Calculated results with some random noise added

Task: estimate the approximate HSE06 result for a manganese–indium defect pair (Mn_Ga–In_Ga) in gallium mononitride.
Answer: binding energy Eb (In_Ga× + Mn_Ga′ ⇌ (In_Ga–Mn_Ga)′, positive = bound) -0.13 eV

Q: What does approximate HSE06 give for a hydrogen–tungsten defect pair (H_i–W_In) in monoclinic indium gallium zinc oxide [P2/m] (modeled as an ordered alloy)?
A: The binding energy Eb (neutral pair from neutral constituents, positive = bound) is 0.19 eV.

Q: What does approximate r2SCAN give for diffusion of interstitial manganese in elemental silicon (q = 0, unpaired electrons: 3) (remark: The lowest form's or the saddle's largest moves, in the smaller cell and then in HSE06, add up to over 0.8 Å, so HSE06's value is less sure)?
A: The 3D migration energy barrier Em is 0.85 eV.

Task: estimate the approximate r2SCAN result for Re migration by the vacancy mechanism in Ni [Fm-3m] (fcc, on Ni's site, paired with a vacancy of Ni).
Answer: 3D migration energy barrier Em 1.77 eV